ML estimates for possibly hypothetical materials.

We ran ML-r²SCAN with HSE06 band edges on a vacancy on the aluminum sublattice in AuAlF8 in P-1 (at the allowed chemical potentials that minimize its formation energy) (remark: further charges may be stable) and found that its formation energy in the +2 charge state with the Fermi level at the valence band maximum is 4.06 eV.

When a vacancy on the calcium sublattice in Ba3Ca2Si2N6 in C2/c (at the allowed chemical potentials that minimize its formation energy) is calculated with ML-r²SCAN with HSE06 band edges (remark: further charges may be stable), the formation energy in the +2 charge state with the Fermi level at the valence band maximum is 3.30 eV.

When I on Te's site in Ca5SnTe6 in C2/m (in the growth that favours it most) is calculated with ML-r²SCAN+rVV10 with HSE06 band edges (remark: further charges may be stable), the formation energy in the +2 charge state with the Fermi level at the valence band maximum is -0.22 eV.

When Te vacancy in Mg3ZnTe4 in P-4m2 (in the growth that favours it most) is calculated with ML-r²SCAN+rVV10 with HSE06 band edges (remark: further charges may be stable), the formation energy in the +2 charge state with the Fermi level at the valence band maximum is -0.10 eV.

When a nitrogen self-interstitial in BaGeN2 in Cmce (at the allowed chemical potentials that minimize its formation energy) is calculated with ML-r²SCAN with HSE06 band edges (remark: further charges may be stable), the formation energy in the +2 charge state with the Fermi level at the valence band maximum is 1.86 eV.

We ran ML-r²SCAN with HSE06 band edges on a vacancy on the potassium sublattice in K5Rb7Tc2Rh2O16 in P-3m1 (at the allowed chemical potentials that minimize its formation energy) (remark: further charges may be stable) and found that its formation energy in the +2 charge state with the Fermi level at the valence band maximum is 0.54 eV.

We ran ML-r²SCAN with HSE06 band edges on substitutional yttrium in Si in Fd-3m (at the allowed chemical potentials that minimize its formation energy) (remark: further charges may be stable) and found that its formation energy in the +2 charge state with the Fermi level at the valence band maximum is 3.56 eV.

When a carbon substitutional on oxygen in ordered Mg0.5Zn0.5O in R-3m (at the allowed chemical potentials that minimize its formation energy) is calculated with ML-r²SCAN with HSE06 band edges (remark: further charges may be stable), the formation energy in the +2 charge state with the Fermi level at the valence band maximum is 1.22 eV.

When Os vacancy in In2As3Os3S6 in P-1 (in the growth that favours it most) is calculated with ML-r²SCAN+rVV10 with HSE06 band edges (remark: further charges may be stable), the formation energy in the +2 charge state with the Fermi level at the valence band maximum is 1.44 eV.

When Zn vacancy in Ag2ZnSnTeSe3 in Cm (in the growth that favours it most) is calculated with ML-r²SCAN+rVV10 with HSE06 band edges (remark: further charges may be stable), the formation energy in the +2 charge state with the Fermi level at the valence band maximum is 1.97 eV.

When Mg vacancy in MgSiSbP in I212121 (in the growth that favours it most) is calculated with ML-r²SCAN with HSE06 band edges (remark: further charges may be stable), the formation energy in the +2 charge state with the Fermi level at the valence band maximum is 2.14 eV.

We ran ML-r²SCAN with HSE06 band edges on a cobalt substitutional on zirconium in La2Zr2O7 pyrochlore (at the allowed chemical potentials that minimize its formation energy) (remark: further charges may be stable) and found that its formation energy in the +2 charge state with the Fermi level at the valence band maximum is -0.53 eV.

We ran ML-r²SCAN with HSE06 band edges on a magnesium substitutional on gallium in Ga2O3 in R-3c (at the allowed chemical potentials that minimize its formation energy) (remark: further charges may be stable) and found that its formation energy in the +2 charge state with the Fermi level at the valence band maximum is 1.11 eV.

We ran ML-r²SCAN with HSE06 band edges on a nitrogen substitutional on oxygen in anticotunnite Li2O (at the allowed chemical potentials that minimize its formation energy) (remark: further charges may be stable) and found that its formation energy in the +2 charge state with the Fermi level at the valence band maximum is -0.69 eV.

We ran ML-r²SCAN with HSE06 band edges on a holmium self-interstitial in fergusonite HoTaO4 in C2/c (at the allowed chemical potentials that minimize its formation energy) (remark: further charges may be stable) and found that its formation energy in the +2 charge state with the Fermi level at the valence band maximum is -2.19 eV.

When a vacancy on the oxygen sublattice in Mg3InGaO6 in Cccm (at the allowed chemical potentials that minimize its formation energy) is calculated with ML-r²SCAN with HSE06 band edges (remark: further charges may be stable), the formation energy in the +2 charge state with the Fermi level at the valence band maximum is -3.42 eV.

When a vacancy on the vanadium sublattice in Ca5VO6 in C2/m (at the allowed chemical potentials that minimize its formation energy) is calculated with ML-r²SCAN+rVV10 with HSE06 band edges (remark: further charges may be stable), the formation energy in the +2 charge state with the Fermi level at the valence band maximum is 1.26 eV.

When a lithium substitutional on strontium in SrHfN2 in R-3m (at the allowed chemical potentials that minimize its formation energy) is calculated with ML-r²SCAN with HSE06 band edges (remark: further charges may be stable), the formation energy in the +2 charge state with the Fermi level at the valence band maximum is 1.34 eV.

When a vacancy on the palladium sublattice in CsRbPdH2 in R3m (at the allowed chemical potentials that minimize its formation energy) is calculated with ML-r²SCAN with HSE06 band edges (remark: further charges may be stable), the formation energy in the +2 charge state with the Fermi level at the valence band maximum is -0.70 eV.

When an oxygen self-interstitial in YBiO3 in Pnma (at the allowed chemical potentials that minimize its formation energy) is calculated with ML-r²SCAN with HSE06 band edges (remark: further charges may be stable), the formation energy in the +2 charge state with the Fermi level at the valence band maximum is 1.68 eV.

When a nitrogen substitutional on oxygen in CaIn2O4 in Fd-3m (at the allowed chemical potentials that minimize its formation energy) is calculated with ML-r²SCAN with HSE06 band edges (remark: further charges may be stable), the formation energy in the +2 charge state with the Fermi level at the valence band maximum is 1.40 eV.

We ran ML-r²SCAN with HSE06 band edges on a vacancy on the tellurium sublattice in Sr4Ga5AgTe12 in I-42d (at the allowed chemical potentials that minimize its formation energy) (remark: further charges may be stable) and found that its formation energy in the +2 charge state with the Fermi level at the valence band maximum is 0.73 eV.

When a nitrogen substitutional on oxygen in Sr3Ga3SbSi2O14 in P321 (at the allowed chemical potentials that minimize its formation energy) is calculated with ML-r²SCAN with HSE06 band edges (remark: further charges may be stable), the formation energy in the +2 charge state with the Fermi level at the valence band maximum is 0.34 eV.

When a zirconium substitutional on titanium in TiS2 in P-3m1 (at the allowed chemical potentials that minimize its formation energy) is calculated with ML-r²SCAN+rVV10 with HSE06 band edges (remark: further charges may be stable), the formation energy in the +2 charge state with the Fermi level at the valence band maximum is 1.22 eV.